# Machine-learning estimates for possibly hypothetical materials (not simulated directly)

According to ML-r2SCAN, Na2Li2Al4Si3Ge3O20 (space group Fdd2, no. 43) (remark: without LO-TO splitting) has a highest phonon wavenumber at q = 0 (without LO–TO splitting) of 1108 cm-1. According to ML-r2SCAN, LuTaO4 (space group P2/c) (remark: without LO-TO splitting) has a highest phonon wavenumber at q = 0 (without LO–TO splitting) of 824 cm-1. At the ML-r²SCAN+U level, Ca3Y4Mg2Cr3O18 (space group P-1, no. 2) (remark: without LO-TO splitting) shows a highest phonon wavenumber at q = 0 (without LO–TO splitting) of 780 cm-1. At the ML-r²SCAN+U level, RaMg(TeO3)2 (space group Cmcm, no. 63) (remark: without LO-TO splitting) shows a highest phonon wavenumber at q = 0 (without LO–TO splitting) of 820 cm-1. At the ML-r²SCAN+rVV10 level, Cs2InAsTe (space group C2/m) (remark: without LO-TO splitting) shows a highest phonon wavenumber at q = 0 (without LO–TO splitting) of 201 cm-1. According to ML-r2SCAN, RbRuSn (space group Pnma, no. 62) (remark: without LO-TO splitting) has a highest phonon wavenumber at q = 0 (without LO–TO splitting) of 248 cm-1. According to ML-r2SCAN, Sr3Yb2Cu2PtO10 (space group C2/m, no. 12) (remark: without LO-TO splitting) has a highest phonon wavenumber at q = 0 (without LO–TO splitting) of 650 cm-1. According to ML-r²SCAN+rVV10, K4ZnP2 (space group R-3m, no. 166) (remark: without LO-TO splitting) has a highest phonon wavenumber at q = 0 (without LO–TO splitting) of 420 cm-1. According to ML-r²SCANh, KPaO2Se (space group P4mm) (remark: without LO-TO splitting) has a highest phonon wavenumber at q = 0 (without LO–TO splitting) of 597 cm-1. At the ML-r2SCAN level, Fe5Co4Sn (space group Immm, no. 71) (remark: without LO-TO splitting) shows a highest phonon wavenumber at q = 0 (without LO–TO splitting) of 301 cm-1. According to ML-r2SCAN, Zr2ON2 (space group P1) (remark: without LO-TO splitting) has a highest phonon wavenumber at q = 0 (without LO–TO splitting) of 755 cm-1. At the ML-r2SCAN level, KNa2In3O6 (space group P1) (remark: without LO-TO splitting) shows a highest phonon wavenumber at q = 0 (without LO–TO splitting) of 562 cm-1.